Calculated results with some random noise added

compound; symmetry; case; method; remark; result
germanium; -; Bi_Ge-O_i complex; approximate HSE06; -; charge-conserving binding energy for Bi_Ge(+1) + O_i(0) → Bi_Ge–O_i(+1) 0.11 eV
hexagonal La2O3; -; F_O-O_i complex; approximate HSE06; "the host may rearrange around F_O–O_i(0); a level of F_O(0) may be missing"; binding energy in the neutral charge state 2.62 eV
rutile GeO2; P42/mnm; vacancy of Ge next to a vacancy of O; approximate HSE06; "v_Ge–v_O can rearrange into a lower defect; v_Ge(-4) may not be converged; v_Ge can rearrange into a lower defect"; binding energy (positive if they attract) (Fermi level at the conduction band's bottom) 2.26 eV
monoclinic Ga2O3; -; substitutional iron on the gallium sublattice beside carbon in place of one oxygen atom; approximate HSE06; "the host may rearrange around C_O–Fe_Ga(+5); C_O–Fe_Ga(+5) may not be converged"; pair binding energy at total charge +5 1.21 eV
4H-SiC; P63mc; C on Si's site next to vanadium (V, which isn't a vacancy) on Si's site; approximate HSE; -; Eb (positive = bound) for C_Si^0 + vanadium_Si^+1 -> (C_Si–vanadium_Si)^+1 0.49 eV
zinc-blende InP; -; C occupying one P site directly beside one P atom in place of a host In atom; approximate HSE06; -; pair binding energy for a Fermi level at the conduction band's bottom 0.28 eV
wurtzite GaN; -; nearest-neighbor pair of a F_i interstitial and substitutional O on the N sublattice; approximate HSE06; F_i can rearrange into a lower defect; binding energy with the Fermi level at the conduction band's bottom 1.29 eV
wurtzite AlN; -; Li_Al substitution paired with a Zn_Al substitution; approximate HSE06; -; binding energy (positive if they attract) (Li_Al(-1) + Zn_Al(-1) → Li_Al–Zn_Al(-2)) -0.09 eV
Hf0.5Zr0.5O2 in hafnia's polar orthorhombic form, with Hf and Zr in alternate (001) planes; -; Si substituting for Hf next to a vacancy on the Zr site; approximate HSE06; "Si_Hf–v_Zr(0) can rearrange into a lower defect; the host may rearrange around Si_Hf–v_Zr(0); Si_Hf–v_Zr can rearrange into a lower defect; v_Zr(0) can rearrange into a lower defect; the host may rearrange around v_Zr(0); v_Zr can rearrange into a lower defect"; complex binding energy, Si_Hf(0) + v_Zr(0) → Si_Hf–v_Zr(0) 0.92 eV
monoclinic HfO2; -; S substituting for O paired with W in place of one Hf atom; approximate HSE06; a level of S_O–W_Hf may be missing; binding energy (positive if they attract) (S_O(+2) + W_Hf(+2) → S_O–W_Hf(+4)) -0.58 eV
B4 ZnO; -; F at a site normally held by O paired with N on the O sublattice at nearest-neighbour distance; approximate HSE06; -; complex binding energy for total charge 0 0.22 eV
quartz (SiO2); P3221; complex of substitutional B on the Si sublattice and a Ge_Si substitution; approximate HSE06; -; binding energy for E_F pinned at the valence band's top 0.29 eV
monoclinic ZrO2; -; single Ge atom replacing Zr and a single Ca atom replacing Zr on neighbouring sites; approximate HSE06; "the host may rearrange around Ca_Zr–Ge_Zr(0); the host may rearrange around Ca_Zr(0)"; binding energy (positive if they attract) (Fermi level at the host's own trapped hole's level) 0.47 eV
corundum (Al2O3); -; C on O's site next to Ca on Al's site; approximate HSE06; "the host may rearrange around C_O–Ca_Al(+3); C_O(+4) may not be converged"; binding energy (positive if they attract) (C_O(+4) + Ca_Al(-1) → C_O–Ca_Al(+3)) 3.34 eV
diamond cubic Si; Fd-3m; nickel interstitial beside nitrogen at a silicon site; approximate HSE06; -; binding energy at E_F = the valence band's top 0.34 eV
In0.5Ga0.5As, with In and Ga in alternate (001) planes (the real alloy is mostly random); -; Te on As's site next to Te on As's site; approximate HSE06; -; energy lowering upon pairing, Te_As(+1) + Te_As(+1) → Te_As–Te_As(+2) -0.25 eV
β-Si3N4; -; C on N's site next to C on N's site; approximate HSE06; -; neutral-state association energy 2.25 eV
InGaZnO4; P2/m; Hf on In's site next to a vacancy of Ga, an ordered alloy; approximate HSE06; "Hf_In–v_Ga can rearrange into a lower defect; v_Ga(-2) can rearrange into a lower defect; v_Ga can rearrange into a lower defect"; complex binding energy for total charge -1 0.6 eV
bixbyite In2O3; -; N_O-Ti_In pair; approximate HSE06; -; equilibrium binding energy at the conduction band's bottom 0.47 eV
cubic Y2O3; -; Si atom occupying an Y site next to substitutional Si on the Y sublattice; approximate HSE06; the host may rearrange around Si_Y–Si_Y(0); binding energy of the neutral pair 1.87 eV
B1 MgO; -; one N atom in place of a host O atom in the first coordination shell of Al on the Mg sublattice; approximate HSE06; -; fixed-charge binding energy for Al_Mg(+1) + N_O(-1) → Al_Mg–N_O(0) 1.01 eV